Estimated by a model fitted to DFT

Formula & Symmetry & System & Functional & Result \\
\hline
polar orthorhombic HfO₂ & Pca2₁, No. 29 & Al replacing Hf paired with Sr replacing Hf & surrogate hybrid DFT (HSE06) & binding energy (> 0 is attractive) for (Al(Hf)–Sr(Hf))⁻³ formed from Al(Hf)⁻¹ + Sr(Hf)⁻² 0.11 eV \\
Al2O3 & C2/m & W migration by the interstitial mechanism, θ-phase, charge 0 & ML-DFT (r2SCAN) & migration barrier 0.94 eV \\